Surrogate-model predictions (not calculations)

compound, symmetry, case, theory, remark, result
MgHg3Se4, "P-43m, No. 215", "substitutional Ce impurity at the Hg site, in the growth that favours it most", ML-r2SCAN+rVV10 with HSE06 band edges, further charges may be stable, defect formation energy E^f for a mid-gap Fermi level 0.94 eV
NaNbWN4 (0001), "R-3m, No. 166", -, ML-r2SCAN+rVV10, -, valence band maximum below the vacuum level 4.13 eV
Hf5CuSb3, "P6_3/mcm, No. 193", "neutral Sb vacancy defect, Sb-rich", ML-r²SCAN, -, formation enthalpy 3.61 eV
amorphous Si24S10Se66, -, -, an ML model of a learned potential, -, dens. 3.08 g/cm^3